ML estimates for possibly hypothetical materials (not simulated directly).

We ran ML-r²SCAN on Fr₃(Ga₁₂H₁₂)Br (R3̄m, #166) and found that its electron effective mass m_n* (density of states) is 0.43 m0.

We ran ML-r²SCAN on YAgZnAs2 (P3m1) and found that its electron effective mass m_n* (density of states) is 0.87 m0.

We ran ML-r²SCAN+rVV10 on C₁₂H₂₁NO₄ (P1, #1) and found that its electron effective mass m_n* (density of states) is 8.1 m0.

We ran ML-r²SCAN on BaSrNbGaO₆ (P4̄3m, #215) and found that its electron effective mass m_n* (density of states) is 7.3 m0.

When LuTeBr (Pmmn, #59) is calculated with ML-r²SCAN+rVV10, the electron effective mass m_n* (density of states) is 1.23 m0.

When Cu2PaBr6 (P-31m) is calculated with ML-r²SCAN+rVV10, the electron effective mass m_n* (density of states) is 15.4 m0.

We ran ML-r²SCAN+rVV10 on K₂RbPaSe₄ (P2/m, #10) and found that its electron effective mass m_n* (density of states) is 13.3 m0.

We ran ML-r²SCAN on Ca₂SiO₄ (Pna2₁, #33) and found that its electron effective mass m_n* (density of states) is 0.51 m0.

When BaSr3Zn2O4F4 (I4/mmm) is calculated with ML-r²SCAN, the electron effective mass m_n* (density of states) is 0.53 m0.

When KRuH₂Cl₈ (P1̄, #2) is calculated with ML-r²SCAN+rVV10, the electron effective mass m_n* (density of states) is 9.2 m0.

We ran ML-r²SCAN on RbK₆SbO₆ (R3̄m, #166) and found that its electron effective mass m_n* (density of states) is 0.41 m0.

When LiCa₂AgAs₂ (P6̄m2, #187) is calculated with ML-r²SCAN, the electron effective mass m_n* (density of states) is 0.234 m0.

When Cs₄RbKBi₂ (P6̄m2, #187) is calculated with ML-r²SCAN+rVV10, the electron effective mass m_n* (density of states) is 0.158 m0.

When Fr₂PdBr₂F₂ (Pmm2, #25) is calculated with ML-r²SCAN+rVV10, the electron effective mass m_n* (density of states) is 2.8 m0.

When HgMn₂O₄ (I4₁/a, #88) is calculated with ML-r²SCAN+U, the electron effective mass m_n* (density of states) is 1.14 m0.

We ran ML-r²SCAN+rVV10 on C₁₈H₁₈Br₂F₄As₂Pd (P1̄, #2) and found that its electron effective mass m_n* (density of states) is 7.2 m0.

When As₂Ni₃S₈ (Pbam, #55) is calculated with ML-r²SCAN, the electron effective mass m_n* (density of states) is 1.19 m0.

We ran ML-r²SCAN+rVV10 on YAgHg₂Se₆ (P3̄1c, #163) and found that its electron effective mass m_n* (density of states) is 0.46 m0.

When Y₂HfO₅ (Pnma, #62) is calculated with ML-r²SCAN, the electron effective mass m_n* (density of states) is 0.74 m0.

We ran ML-r²SCAN on Al32BSbN34 (P-1) and found that its electron effective mass m_n* (density of states) is 1.52 m0.

We ran ML-r²SCAN on Zn₂V₂Te₂O₁₁ (P2₁/m, #11) and found that its electron effective mass m_n* (density of states) is 6.4 m0.

We ran ML-r²SCAN on Cs₂K₂TcS₄ (C2/m, #12) and found that its electron effective mass m_n* (density of states) is 7.8 m0.

When Cs2LaCeS4 (C2221) is calculated with ML-r²SCAN+rVV10, the electron effective mass m_n* (density of states) is 1.40 m0.

When BaHg₄F₁₀ (I4/m, #87) is calculated with ML-r²SCAN, the electron effective mass m_n* (density of states) is 0.41 m0.